Predictions of a model fitted to DFT for materials that may not exist.

Li2PdO2 (Immm, no. 71), Mn-on-Li substitution, Δμ at the growth limit of lowest defect ΔHf by ML-r2SCAN with HSE06 band edges (remark: further charges may be stable) => midgap formation energy 2.09 eV
ordered Cd0.5Zn0.5GeP2 (I-4, no. 82), Dy-on-Ge substitution by an ML model of the study of a defect (r2SCAN, against HSE06's band edges) (remark: further charges may be stable) => defect formation energy at mid-gap under the most favorable growth conditions 2.21 eV
ordered Sn0.5Ge0.5O2 (Cmmm, no. 65), interstitial O, Δμ at the growth limit of lowest defect ΔHf by ML-r2SCAN with HSE06 band edges (remark: further charges may be stable) => midgap formation energy 3.90 eV
Ag2CdSnTe4 (I-42m), Sn on Ag's site, in the growth that favours it most by ML-r2SCAN+rVV10 with HSE06 band edges (remark: further charges may be stable) => midgap formation energy 1.02 eV
ZnSn2O5 (Cmcm), C on O's site, in the growth that favours it most by ML-r2SCAN with HSE06 band edges (remark: further charges may be stable) => midgap formation energy 3.31 eV
Ag2Fe2O3S (C2, no. 5), Ag vacancy, Δμ at the growth limit of lowest defect ΔHf by ML-r2SCAN with HSE06 band edges (remark: further charges may be stable) => midgap formation energy 0.53 eV
BaSr2(CO3)2Cl2 (Cmcm), Cl on O's site, in the growth that favours it most by ML-r2SCAN with HSE06 band edges (remark: further charges may be stable) => midgap formation energy 3.02 eV
CuInSeS (Cc), Ni on Cu's site, in the growth that favours it most by ML-r2SCAN with HSE06 band edges (remark: further charges may be stable) => midgap formation energy 0.32 eV
Sn3O2F2 (C2/c, no. 15), H interstitial by an ML model of the study of a defect (r2SCAN+rVV10, against HSE06's band edges) (remark: further charges may be stable) => defect formation energy at mid-gap under the most favorable growth conditions 1.44 eV
NiMgGe2O6 (C2/c, no. 15), H interstitial, Δμ at the growth limit of lowest defect ΔHf by ML-r2SCAN with HSE06 band edges (remark: further charges may be stable) => midgap formation energy 0.52 eV
Ba2NbBiO6 (C2/m, no. 12), Ti-on-Bi substitution, Δμ at the growth limit of lowest defect ΔHf by ML-r2SCAN with HSE06 band edges (remark: further charges may be stable) => midgap formation energy 0.44 eV
ordered Mg0.25Hg0.5Cd0.25S (I4/m, no. 87), Sn-on-Cd substitution, Δμ at the growth limit of lowest defect ΔHf by ML-r2SCAN+rVV10 with HSE06 band edges (remark: further charges may be stable) => midgap formation energy -0.03 eV